Neural-network predictions for real and hypothetical materials (not simulated directly)

Calculations on V(PO4)F (space group C2/c) with ML-r2SCAN+U and HSE06 yield an electronic permittivity of 3.83.
Calculations on Zn11I2O18 (space group P-3) with ML-HSE06, on the structure from r2SCAN yield an electronic permittivity of 4.01.
Calculations on SrGaAlSe4 (space group P4/nbm) with ML-hybrid DFT (HSE06) yield an electronic permittivity of 5.33.
With ML-DFT (r2SCAN), we obtain for MnBeTe2 (space group I-42d) an electronic permittivity by r2SCAN of 7.04.